Machine-learning estimates for possibly hypothetical materials:

Pt (platinum), palladium dissolved at low concentration; ML-DFT-r2SCAN; heat of solution from its element -0.2 eV
Ni (nickel), iridium dissolved at low concentration; ML-DFT-r2SCAN; heat of solution from its element 0.1 eV
hexagonal Hf (hafnium) (No. 194), chromium dissolved at low concentration; ML-DFT-r2SCAN; heat of solution from its element 0.8 eV